# Estimates from a network trained on simulations for real and hypothetical materials

Calculations on rhombohedral BaGa2Si2 (space group #148) with ML-DFT-r2SCAN yield an ε2^inter(1.5 eV) of 14.1.